Estimates for ideal, clean interfaces

1. Pt(111) on TaB(111) (CrB structure): ML-estimated r2SCAN+rVV10 (remark: this method has passed no lab check, and failed one on pairs that react) reversible work per unit area to separate the interface into two free surfaces 4.97 J/m^2
2. tantalum arsenide (101) on a potassium bismuth sulfide (11-20) substrate: ML-estimated r2SCAN+rVV10 (remark: this method failed a lab check: work of separation) work per unit area to separate the interface into two free surfaces 0.98 J/m^2
3. Pm-3m HoHg(111) on R-3m MgAl2Se4(0001): ML-estimated r2SCAN+rVV10 (remark: this method failed a lab check: work of separation) work per unit area to separate the interface into two free surfaces 0.94 J/m^2
4. F-43m SiGe(110) on I-42d ZnSiAs2(110): ML-estimated r2SCAN+rVV10 work per unit area to separate the interface into two free surfaces 2.35 J/m^2
5. neodymium monotelluride (100) on a magnesium antimonate (100) substrate: ML-estimated r2SCAN+rVV10 (remark: this method failed a lab check: work of separation) work per unit area to separate the interface into two free surfaces 2.52 J/m^2
6. I4/mmm Pt2Si(100) on P63/mmc Os(0001): ML-estimated r2SCAN+rVV10 work per unit area to separate the interface into two free surfaces 4.19 J/m^2
7. dicobalt silicide (101) on a zinc antimonate (101) substrate: ML-estimated r2SCAN+rVV10 (remark: this method failed a lab check: work of separation) work per unit area to separate the interface into two free surfaces 1.98 J/m^2
8. monoclinic alumina(100) on a BaMg$_2$P$_2$(0001) substrate: ML-estimated r2SCAN+rVV10 work per unit area to separate the interface into two free surfaces 0.5 J/m^2
9. Ta(110) on NbN(110) (rock salt structure): ML-estimated r2SCAN+rVV10 (remark: this method has passed no lab check, and failed one on pairs that react) reversible work per unit area to separate the interface into two free surfaces 4.19 J/m^2
10. tantalum digermanide (10-11) on a hafnium disilicide (021) substrate: ML-estimated r2SCAN+rVV10 work per unit area to separate the interface into two free surfaces 2.7 J/m^2
11. Ru$_5$Si$_3$(100) on a technetium(10-11) substrate: ML-estimated r2SCAN+rVV10 work per unit area to separate the interface into two free surfaces 5.21 J/m^2
12. BiTi$_8$O$_7$(010) on a copper diselenide (001) substrate: ML-estimated r2SCAN+rVV10 work per unit area to separate the interface into two free surfaces 1.53 J/m^2